# Values estimated by a neural network for materials that may not exist

[ML-r2SCAN] intermetallic Mn4V5Mo in P4/mmm: total DOS at the Fermi energy calculated with SOC = 0.529 per eV per atom
[ML-r2SCAN] Pr5Ir2Rh in I4/mcm: total DOS at the Fermi energy calculated with SOC = 0.73 per eV per atom
[ML-r2SCAN] intermetallic Y11Al10 in I4/mmm: total DOS at the Fermi energy calculated with SOC = 0.440 per eV per atom
[ML-r2SCAN] ScInFePt in F-43m: total DOS at the Fermi energy calculated with SOC = 0.631 per eV per atom